* titanium monosulphide (TiS) (P-6m2): ML-r2SCAN meta-GGA Young's modulus 266 GPa
* C18H12Se14Cr2 (C2/m): ML-r²SCAN+rVV10 Young's modulus 22.5 GPa
* CuPdVO₆ (P-42₁m): ML-r2SCAN meta-GGA Young's modulus 204 GPa
* PtAl₁₅Ti₈O₃₂ (P1): ML-r2SCAN meta-GGA Young's modulus 236 GPa